Rough figures, taken from calculations and perturbed at random.

The approximate r2SCAN prediction for the highest saddle-point energy for solute jumps of migration of the Mg$_{Ga}$–V$_{Ga}$ pair in GaN (charge state -4) (remark: The guest and the vacancy have formal charges of one sign, so they may repel, and be kept together only by the definition) is 1.6 eV.
For Zn migration by the vacancy mechanism in CdTe (F-43m, zinc-blende, on Cd's site, paired with a vacancy of Cd, charge -2), approximate HSE06 gives the highest saddle-point energy for solute jumps as about 1.36 eV.
Next is migration of the In$_{Mg}$–V$_{Mg}$ pair in MgO (charge state -1), where approximate r2SCAN puts the highest saddle-point energy for solute jumps at 2.49 eV.
This section concerns Sb migration by the vacancy mechanism in InGaAs2 (P-4m2, ordered zinc-blende, on As's site, paired with a vacancy of As, charge +1), whose highest saddle-point energy for solute jumps in approximate r2SCAN is about 2.5 eV.
The value we adopt for the approximate r2SCAN highest saddle-point energy for solute jumps of Fe migration by the vacancy mechanism in InP (F-43m, zinc-blende, on In's site, paired with a vacancy of In, charge -3, unpaired electrons: 5) is about 1.7 eV.
Based on approximate HSE06, the highest saddle-point energy for solute jumps for migration of the Cl$_{O}$–V$_{O}$ pair in bixbyite Sc$_{2}$O$_{3}$ (Ia$\bar{3}$, charge state +3) is estimated at 2.5 eV.
For migration of the P$_{As}$–V$_{As}$ pair in AlAs (charge state -1), the highest saddle-point energy for solute jumps expected from approximate HSE06 is 2.93 eV.
With the approximate HSE06 functional, the highest saddle-point energy for solute jumps for migration of the Be$_{Al}$–V$_{Al}$ pair in θ-Al$_{2}$O$_{3}$ (C2/m, charge state -4) (remark: The guest and the vacancy have formal charges of one sign, so they may repel, and be kept together only by the definition) works out to about 1.2 eV.
The highest saddle-point energy for solute jumps that approximate r2SCAN assigns to migration of the In$_{Zr}$–V$_{Zr}$ pair in rock-salt ZrN (Fm$\bar{3}$m) is 2.36 eV.
The entry for migration of the Ga$_{Y}$–V$_{Y}$ pair in rhombohedral YOF (R$\bar{3}$m, charge state -3) records the approximate HSE06 highest saddle-point energy for solute jumps as 2.45 eV.
